Surrogate-model predictions

Task: estimate the ML-predicted r²SCAN+rVV10 result for orthorhombic Ru$_{2}$Si(100) grown on fcc Ni(100).
Answer: work of separation 4.38 J/m²

Q: What does ML-predicted r²SCAN+rVV10 give for CoAl(110) on WC-terminated W$_{2}$C(110) (remark: this method has passed no lab check, and failed one on pairs that react)?
A: The work of separation is 3.8 J/m².

Q: What does ML-predicted r²SCAN+rVV10 give for cubic NbC(100) grown on fcc Pb(110)?
A: The work of separation is 0.96 J/m².

Q: What does ML-predicted r²SCAN+rVV10 give for orthorhombic CaTi$_{2}$O$_{4}$(001) grown on orthorhombic Ag$_{3}$Sn(001)?
A: The work of separation is 1.61 J/m².

Q: What does ML-predicted r²SCAN+rVV10 give for CuAu(101) on β-silicon nitride-structured Si$_{3}$N$_{4}$(10−10) (remark: this method failed its lab check)?
A: The work of separation is 1.49 J/m².

Q: What does ML-predicted r²SCAN+rVV10 give for cubic CoAl(110) grown on cubic Ge(110) (remark: this method failed a lab check: work of separation)?
A: The work of separation is 2.66 J/m².

Task: estimate the ML-predicted r²SCAN+rVV10 result for columbite MgNb$_{2}$O$_{6}$(100) grown on orthorhombic RbO(011).
Answer: work of separation 1.16 J/m²

Q: What does ML-predicted r²SCAN+rVV10 give for rutile RuO$_{2}$(110) grown on cubic Fe(100)?
A: The work of separation is 3.18 J/m².

Task: estimate the ML-predicted r²SCAN+rVV10 result for β-Ta$_{2}$N(10-10) grown on orthorhombic PdF$_{4}$(100) (remark: this method failed a lab check: work of separation).
Answer: work of separation 6.33 J/m²

Q: What does ML-predicted r²SCAN+rVV10 give for tetragonal Ta$_{2}$B(001) grown on fcc Rh(110)?
A: The work of separation is 5.9 J/m².

Q: What does ML-predicted r²SCAN+rVV10 give for cubic LaSb(100) grown on tetragonal Mo$_{5}$Ge$_{3}$(110)?
A: The work of separation is 2.04 J/m².

Q: What does ML-predicted r²SCAN+rVV10 give for α-Ti$_{3}$SiC$_{2}$(0001) grown on hexagonal Zr$_{5}$Si$_{3}$(0001)?
A: The work of separation is 4.04 J/m².